A fitted model's guesses for real and hypothetical materials (not simulated directly).

formula, space group, theory, effective mass of holes in the c direction [m₀]
Ag3 Bi1 Ho2 S5 Te1, P2_1/m, ML-r2SCAN+rVV10, 1.10
Ge6 N11 Sc3, P4bm, ML-DFT-r2SCAN, 2.42
Br1 Mn1 S2 Sb1, C2/m, ML-r2SCAN+rVV10, 2.55
La2 S2 Te1, Cmc2_1, ML-r2SCAN+rVV10, 0.81
O4 Te1 Ti1, Pnna, ML-DFT-r2SCAN, 2.38
Cs1 La1 Se4, P4/nbm, ML-r2SCAN+rVV10, 7.2
GaOBr, Pmmn, ML-r2SCAN+rVV10, 7.7
ZrNbC3N7, I41/acd, ML-DFT-r2SCAN, 0.81
N8 Si5 Sr2, Pmn2_1, ML-DFT-r2SCAN, 1.62
B1 Br1 O3 Sr2, P2_1/m, ML-DFT-r2SCAN, 4.8
Fe1 Nb3 O24 V6, R3, ML-r2SCAN+U, 8.4
C4S2F12, P21/c, ML-r2SCAN+rVV10, 6.8